Machine-learning estimates, not calculations

4H-SiC, first-neighbour pair formed by a single In atom replacing C and a single Cl atom replacing C by surrogate HSE06 (remark: shallow levels aren't counted) -> ε(0/-1) − E_V 2.86 eV
2H-WSe2 (P63/mmc), oxygen replacing a selenium atom paired with an extra, interstitial cobalt atom by ML-HSE06 -> binding energy (positive if they attract) (Fermi level at mid-gap) 0.08 eV
zinc-blende GaP, Be on Ga's site next to Ge on Ga's site by estimated HSE06 -> binding energy for all-neutral constituents 2.59 eV
GaAs (F-43m), interstitially diffusing W carrying total charge +1, zinc-blende by surrogate r2SCAN -> energy barrier for diffusion (excluding formation) 1.07 eV
wurtzite AlN, B_Al-Nb_Al pair by ML-predicted HSE06 -> charge-conserving binding energy for B_Al(0) + Nb_Al(0) → B_Al–Nb_Al(0) 0.41 eV
wurtzite GaN (P63mc), nearest-neighbour configuration of a vacancy on the Ga sublattice and one Hf atom in place of a host Ga atom by ML-estimated HSE06 -> reaction energy gain for Hf_Ga(+1) + v_Ga(-3) → Hf_Ga–v_Ga(-2) 1.88 eV
θ-Al2O3, extra, interstitial nickel atom beside a vacancy on the oxygen site by surrogate HSE06 (remark: shallow levels aren't counted) -> (+2/+1) level measured from the valence band maximum 2.89 eV
hexagonal BN, Cr_i-Na_i pair by ML-HSE06 -> binding energy of the pair in charge state 0 2.03 eV
β-Si3N4, +1 state of Br on the N site paired with a N vacancy by ML-estimated HSE06 -> hopping barrier for long-range diffusion 5.17 eV
polar orthorhombic HfO2, Fe-on-Hf substitution and the As_O substitutional defect on neighbouring sites by ML-estimated HSE06 -> binding energy (positive if they attract) (As_O(+3) + Fe_Hf(-1) → As_O–Fe_Hf(+2)) 2.01 eV
monoclinic Ga2O3, complex of a nickel atom occupying a gallium site and a gallium vacancy by estimated HSE06 (remark: shallow levels aren't counted) -> ε(-1/-2) above the valence band maximum 1.99 eV
wurtzite ZnO, extra Cr atom between lattice sites adjacent to Cl at a site normally held by O by ML-predicted HSE06 (remark: shallow levels aren't counted) -> location of ε(+4/+3) above the valence band edge 0.15 eV
monoclinic ZrO2, scandium in place of one zirconium atom beside a S_O substitution by surrogate HSE06 (remark: shallow levels aren't counted) -> position of the +1/-1 level above the VBM 2.25 eV
ZrSiO4 (I41/amd), In_Si-N_O pair by estimated HSE06 -> complex binding energy, In_Si(-1) + N_O(+2) → In_Si–N_O(+1) 1.6 eV
HfSiO4 (I41/amd), Sb migration by the interstitial mechanism, zircon-type, charge +5 by estimated HSE06 -> kinetic barrier to long-range diffusion 2.12 eV
zinc-blende InP, complex of Mo replacing an In atom and Ti in place of one In atom by estimated HSE06 -> binding energy for all-neutral constituents 0.26 eV
rutile GeO2, Al substituting for Ge adjacent to Be substituting for Ge by surrogate HSE06 (remark: shallow levels aren't counted) -> transition level above valence band (-1/-2) 1.39 eV
In2O3, Ti atom at an interstitial site [+3], bixbyite by ML-r2SCAN -> activation energy for migration 1.5 eV
diamond cubic Si (Fd-3m), extra Cu atom between lattice sites paired with Au substituting for Si at nearest-neighbour distance by ML-estimated HSE06 (remark: shallow levels aren't counted) -> position of the 0/-1 level above the VBM 0.74 eV
zinc-blende ZnS, complex of F substituting for S and one N atom in place of a host S atom at nearest-neighbour separation by estimated HSE06 -> binding energy with pair and constituents neutral 3.39 eV
BAs (F-43m), Br interstitial with charge -1, zinc-blende by ML-estimated r2SCAN -> migration barrier 1.43 eV
cuprite Cu2O, Be_Cu-C_Cu complex by ML-HSE06 -> defect-pair binding energy for Be_Cu(+1) + C_Cu(+1) → Be_Cu–C_Cu(+2) 0.12 eV
SnO2, interstitially diffusing Te in charge state +2, rutile by ML-HSE06 -> rate-limiting migration barrier 1.06 eV
crystalline InGaZnO4, with Ga and Zn ordered in rows, Sc atom occupying an In site paired with W in place of one In atom by estimated HSE06 -> binding energy with the Fermi level at the conduction band's bottom 0.08 eV
alpha-quartz SiO2 (P3221), Cd occupying one Si site adjacent to the Y-on-Si substitution by ML-predicted HSE06 -> binding energy (attraction positive) for Cd_Si(-2) + Y_Si(-1) → Cd_Si–Y_Si(-3) -1.67 eV
Ge, Co(i)^+2, diamond-cubic by ML-predicted r2SCAN -> activation energy for migration 0.41 eV
zinc-blende AlAs (F-43m), Cl on As's site next to interstitial H by estimated HSE06 -> reaction energy gain for Cl_As(0) + H_i(-1) → Cl_As–H_i(-1) 0.71 eV